LiMg$_4$Ni$_3$SnAs$_2$ [I4/mmm] by ML-hybrid DFT (HSE06) → predicted E$_{gap}$ 0.00 eV
Ba$_2$PbOsO$_6$ [Pca2$_1$] by ML-hybrid DFT (HSE06) → predicted E$_{gap}$ 1.34 eV
LaTi [P-3m1] by ML-hybrid DFT (HSE06) → predicted E$_{gap}$ 0.00 eV
Rb$_3$ScSb$_2$ [Ibam] by ML-hybrid DFT (HSE06) → predicted E$_{gap}$ 1.46 eV
Ni2VS4 [Imma] by ML-hybrid DFT (HSE06) → predicted E$_{gap}$ 0.00 eV
Mg$_3$Zn$_2$O$_5$ [C2/m] by ML-hybrid DFT (HSE06) → predicted E$_{gap}$ 4.51 eV
TaAsTe [Immm] by ML-hybrid DFT (HSE06) → predicted E$_{gap}$ 0.00 eV
GaAl$_2$As$_3$ [Cc] by ML-hybrid DFT (HSE06) → predicted E$_{gap}$ 2.08 eV
C$_{14}$H$_{24}$CoCl$_2$O$_{10}$S$_4$ [P$\bar{1}$] by ML-hybrid DFT (HSE06) → predicted E$_{gap}$ 3.54 eV
Cr$_6$P$_7$Se$_9$S$_{28}$ [P2$_1$/c] by ML-hybrid DFT (HSE06) → predicted E$_{gap}$ 1.59 eV
Ag$_2$CdGeTe$_2$Se$_2$ [C2] by ML-hybrid DFT (HSE06) → predicted E$_{gap}$ 0.82 eV
ZnSc$_{16}$Ge$_7$Se$_{32}$ [P$\bar{4}$3m] by ML-HSEsol → predicted E$_{gap}$ 1.09 eV